{"compound": "SrTa₂O₆(001) covered by Pt(100)", "method": "ML-r2SCAN+rVV10", "remark": "this method failed a lab check", "work of separation (WoS) [J/m²]": 1.23}
{"compound": "melt-quenched amorphous Sr₀.₅₉Sn₀.₄₁O₁.₄₁", "method": "ML-r2SCAN with HSE06's shift", "remark": "a learned potential made the glass; this method failed a lab check", "predicted Tauc bandgap Eg [eV]": 3.30}
{"compound": "PtTa3S6", "space_group": "P63/mcm", "method": "ML-r2SCAN+rVV10", "shear modulus of elasticity [GPa]": 56}
{"compound": "BaCa2Si3O9", "space_group": "P-1", "system": "Y on Ba's site", "method": "ML-DFT-HSE06", "remark": "further charges may be stable", "E(+/0) - E_VBM [eV]": 5.68}
{"compound": "TiCuSb", "space_group": "F4̄3m", "method": "ML-PBEsol with spin–orbit coupling", "room-temperature resistivity [micro-ohm cm]": 79}
{"compound": "SrSnₓTi₁₋ₓO₃ (x = 0.25)–BaₓSr₁₋ₓGeO₃ (x = 0.5) heterointerface on AgNbO₃(001)", "method": "an ML model of a dielectric-dependent hybrid with spin–orbit coupling", "remark": "this method failed a lab check", "valence band step from the second layer to the first layer [eV]": -0.28}
{"compound": "Mn₂MgAl₂O₆", "space_group": "I4/mmm", "system": "T = 300 K", "method": "ML-r2SCAN+U", "κ_lat without phonon-isotope scattering [W/m-K]": 8.6}
{"compound": "K3TaS4", "space_group": "Pnma", "system": "(100) surface, from the bulk band edges", "method": "ML-DFT-HSE06", "VBM depth below vacuum [eV]": 5.31}
{"compound": "HfGe₂/ZnO(0001̄) Schottky junction", "method": "ML-r2SCAN with HSE06 band edges", "remark": "this method failed a lab check", "barrier height ΦBn [eV]": 0.31}
{"compound": "HfGe₂P₄", "space_group": "R3m", "method": "ML-DFT-r2SCAN", "B0 [GPa]": 38.1}
{"compound": "Bi₂TeO₆(010) covered by CeO₂(111)", "method": "ML-r2SCAN+rVV10", "remark": "this method failed a lab check", "work of separation (WoS) [J/m²]": 1.47}
{"compound": "LiNiSi₂O₆ pyroxene", "space_group": "P2₁/c", "system": "Si_Li + Li_Si antisite pair, charge: 0", "method": "ML-DFT-r2SCAN", "energy cost of swapping two nearby atoms [eV]": 3.47}